Surrogate-model predictions

ML-estimated r2SCAN+rVV10 run on CuAu(110) (P4/mmm) on top of Nd2O2S(0001) (P-3m1) (remark: this method failed a lab check: work of separation) finished: work of separation = 1.1 J/m²
ML-estimated r2SCAN+rVV10 run on CuInSe2(110) (I-42d) on top of Tl2PtCl6(110) (Fm-3m) finished: work of separation = 0.3 J/m²
ML-estimated r2SCAN+rVV10 run on ThGe(100) (Fm-3m) on top of BeO(10-10) (P63mc) (remark: this method failed a lab check: work of separation) finished: work of separation = 1.3 J/m²
ML-estimated r2SCAN+rVV10 run on P4/nmm BaHfN2(001) on R-3 BaSnF6(11-20) finished: work of separation = 0.6 J/m²
ML-estimated r2SCAN+rVV10 run on Cu(110) (Fm-3m) on top of LaAsTe(001) (Pnma) (remark: this method failed a lab check: work of separation) finished: work of separation = 1.7 J/m²
ML-estimated r2SCAN+rVV10 run on KAuO2(001) (Pmmm) on top of GdGaO3(001) (Pnma) finished: work of separation = 0.4 J/m²
ML-estimated r2SCAN+rVV10 run on TiSi2(021) (Cmcm) on top of Hf5Si3(10-10) (P63/mcm) finished: work of separation = 3.6 J/m²
ML-estimated r2SCAN+rVV10 run on R-3m PtTe(0001) on Pnnm CaBr2(010) (remark: this method failed a lab check: work of separation) finished: work of separation = 0.2 J/m²
ML-estimated r2SCAN+rVV10 run on Fm-3m PmPo(100) on Fm-3m CrN(100) (remark: this method failed a lab check: work of separation) finished: work of separation = 1.3 J/m²
ML-estimated r2SCAN+rVV10 run on HfMo2(100) (Fd-3m) on top of TaAs(001) (I41md) finished: work of separation = 5 J/m²
ML-estimated r2SCAN+rVV10 run on YZn(100) (Pm-3m) on top of Cr5B3(001) (I4/mcm) finished: work of separation = 3.9 J/m²
ML-estimated r2SCAN+rVV10 run on Ag(110) (Fm-3m) on top of DyH2(111) (Fm-3m) finished: work of separation = 1.7 J/m²
ML-estimated r2SCAN+rVV10 run on Fm-3m Rh(110) on P21/m TaSe3(10-1) finished: work of separation = 1.5 J/m²
ML-estimated r2SCAN+rVV10 run on NiS(02-21) (R3m) on top of NbN(10-10) (P-6m2) finished: work of separation = 0.9 J/m²
ML-estimated r2SCAN+rVV10 run on Nb3Sn(110) (Pm-3n) on top of Zr5Te4(100) (I4/m) finished: work of separation = 2 J/m²
ML-estimated r2SCAN+rVV10 run on ZrGe(010) (Pnma) on top of Lu(0001) (P63/mmc) finished: work of separation = 2.8 J/m²
ML-estimated r2SCAN+rVV10 run on TbMg(111) (Pm-3m) on top of Ta2N(11-2-1) (P-31m) finished: work of separation = 2.9 J/m²
ML-estimated r2SCAN+rVV10 run on Ag(111) (Fm-3m) on top of CaSb2O6(11-20) (P-31m) (remark: this method failed a lab check: work of separation) finished: work of separation = 1.1 J/m²
ML-estimated r2SCAN+rVV10 run on P-3m1 Sc2C(0001) on Pnma SrIn2O4(100) (remark: this method failed a lab check: work of separation) finished: work of separation = 4.4 J/m²
ML-estimated r2SCAN+rVV10 run on MoO2(101) (P42/mnm) on top of NaBiO3(0001) (R-3) (remark: this method failed a lab check: work of separation) finished: work of separation = 2.5 J/m²
ML-estimated r2SCAN+rVV10 run on YB2(10-11) (P6/mmm) on top of KBr(100) (Fm-3m) (remark: this method failed a lab check: work of separation) finished: work of separation = 0.4 J/m²
ML-estimated r2SCAN+rVV10 run on K2PtCl4(001) (P4/mmm) on top of HfO2(001) (P42/nmc) finished: work of separation = 0.3 J/m²
ML-estimated r2SCAN+rVV10 run on BaWO4(001) (I41/a) on top of ScF3(100) (Pm-3m) finished: work of separation = 1.2 J/m²
ML-estimated r2SCAN+rVV10 run on Nb2C(011) (Pnma) on top of NiAs(10-11) (P63/mmc) finished: work of separation = 2.9 J/m²